Formula, Space group, System, Functional, Defect formation energy [eV]
Sr3AsN, Pnma, "neutral N vacancy, N-rich", ML-r²SCAN, 2.7
trigonal Li2Co12Ni7, "P-3m1, no. 164", "neutral Co-site vacancy, Co-rich", ML-r²SCAN, 1.3
Na2CrO3, Cc, "neutral O vacancy, O-rich", ML-r²SCAN, 4.5
Ti5Co8Cu2In5, I4/m, "neutral In vacancy, In-rich", ML-r²SCAN, 2.1